Surrogate-model predictions

Ba₃SnO(100) deposited on AuSn(0001) / estimated r2SCAN+rVV10 / W_sep: 2.14 J/m^2
PdHg(110) deposited on SrMg₂Bi₂(101̄1) / estimated r2SCAN+rVV10 (remark: this method failed a lab check: work of separation) / W_sep: 1.05 J/m^2